Estimates, from a fitted model

# ML-estimated band gap [eV]; ML-estimated heat of formation [eV/atom]
K3SnRh3S8 | 1.27 -0.85
RbYO2 (R-3m) | 5.61 -3.04
ZnSiN1.92C0.08 | 4.47 -0.98
Cu0.15Ag2.85AsO4 | 1.64 -0.82
AlAs0.06Sb0.94 | 1.62 -0.27
Se0.85V0.15Te2 | 0.56 -0.07
MnCu2GeO6 | 1.78 -1.43
K2TiAg2S4 | 2.29 -1.09